Neural-network predictions:

Crystal, Space group, Case, Functional, Remark, Result
KAg2CrS4, Ama2, -, ML-r2SCAN, -, widest phononic band gap 111 cm^-1
SrBe2Si2O7, Pmn2_1, "O_i, under the most favorable growth conditions for the defect", ML-r2SCAN with HSE06 band edges, further charges may be stable, "defect formation energy ΔHD,q (q = +1, EF = EV) 2.02 eV"